Machine-learning estimates, not calculations

At the ML-predicted r²SCAN+rVV10 level, the hexagonal VB2 (10-12)/c-BN (100) interface (remark: this method failed a lab check: work of separation) shows a work of separation of 3.2 J/m².
According to ML-predicted r²SCAN+rVV10, the tetragonal Ta3B2 (110)/hexagonal AuSn (10-11) interface has a work of separation of 3.2 J/m².
According to ML-predicted r²SCAN+rVV10, the cubic HoTe (100)/cubic Ir3Ge7 (100) interface has a work of separation of 1.6 J/m².
According to ML-predicted r²SCAN+rVV10, the rock-salt NdTe (100)/rhombohedral Ba2NF (10-14) interface (remark: this method failed a lab check: work of separation) has a work of separation of 0.8 J/m².